Surrogate-model predictions

## ZrSiO4 (I41/amd), interstitial Cu next to interstitial H
ML-estimated HSE06 hybrid DFT results
binding energy (positive if they attract) (Cu_i(-1) + H_i(-1) → Cu_i–H_i(-2)): 0.15 eV

## tetragonal ZrO₂, Geᵢ diffusion, charge state 0
estimated r2SCAN meta-GGA results
migration barrier: 1.29 eV

## zinc-blende Si₀.₅Ge₀.₅, substitutional lutetium on the silicon site paired with a nitrogen interstitial defect (Lu_Si–Nᵢ), an ordered alloy
ML-predicted HSE06 hybrid DFT results
binding energy (positive if they attract) (Fermi level at mid-gap): 0.53 eV

## rutile TiO2 (P42/mnm), La on Ti's site next to a vacancy of Ti
ML-HSE06 hybrid DFT results
binding energy (positive if they attract) (La_Ti(-1) + v_Ti(0) → La_Ti–v_Ti(-1)): 0.59 eV

## zinc-blende InP, substitutional boron on the indium site paired with a vanadium interstitial defect
surrogate HSE06 hybrid DFT results
remark: shallow levels aren't counted
transition level above valence band (+1/0): 1.27 eV

## tetragonal SrTiO₃ (I4/mcm), substitutional iron on the titanium site paired with substitutional lanthanum on the titanium site (Fe_Ti–La_Ti)
ML-predicted HSE06 hybrid DFT results
remark: shallow levels aren't counted
transition level above valence band (-1/-2): 1 eV

## 4H-SiC, substitutional ruthenium on the carbon site paired with silicon on the carbon site (Ru_C–Si_C)
surrogate HSE06 hybrid DFT results
binding energy (positive if they attract) (Ru_C(+4) + Si_C(0) → Ru_C–Si_C(+4)): 0.19 eV

## cubic Y2O3 (Ia-3), As on O's site next to Sr on Y's site
ML-HSE06 hybrid DFT results
remark: shallow levels aren't counted
transition level above valence band (-1/-2): 3.2 eV

## sapphire (Al₂O₃), substitutional strontium on the aluminum site paired with a potassium interstitial defect (Sr_Al–Kᵢ)
ML-predicted HSE06 hybrid DFT results
remark: shallow levels aren't counted
transition level above valence band (0/-2): 7.96 eV

## hafnon (HfSiO₄), substitutional indium on the silicon site paired with substitutional phosphorus on the oxygen site (In_Si–P_O)
ML-estimated HSE06 hybrid DFT results
binding energy (positive if they attract) (Fermi level at mid-gap): -0.09 eV

## bixbyite In₂O₃ (Ia3̄), substitutional yttrium on the indium site paired with a vanadium interstitial defect
surrogate HSE06 hybrid DFT results
binding energy (positive if they attract) (Y_In(0) + vanadium_i(+1) → Y_In–vanadium_i(+1)): 0.14 eV

## monoclinic HfO₂ (P2₁/c), substitutional fluorine on the oxygen site paired with substitutional lithium on the hafnium site (F_O–Li_Hf)
ML-predicted HSE06 hybrid DFT results
binding energy (positive if they attract) (between neutral defects): 5.34 eV

## BAs (F-43m), C migration by the interstitial mechanism, zinc-blende, charge +2
ML-estimated r2SCAN meta-GGA results
migration barrier: 1.21 eV

## quartz (SiO₂) (P3₂21), substitutional carbon on the silicon site paired with substitutional gallium on the oxygen site (C_Si–Ga_O)
ML-estimated HSE06 hybrid DFT results
binding energy (positive if they attract) (between neutral defects): 2.71 eV

## ordered Hf₀.₅Zr₀.₅O₂ (Pc), substitutional iron on the zirconium site paired with a manganese interstitial defect (Fe_Zr–Mnᵢ), an ordered alloy
ML-predicted HSE06 hybrid DFT results
remark: shallow levels aren't counted
transition level above valence band (+4/+3): 0.8 eV

## diamond-cubic Ge (Fd-3m), Ag on Ge's site next to B on Ge's site
ML-estimated HSE06 hybrid DFT results
binding energy (positive if they attract) (Ag_Ge(0) + B_Ge(-1) → Ag_Ge–B_Ge(-1)): 0.14 eV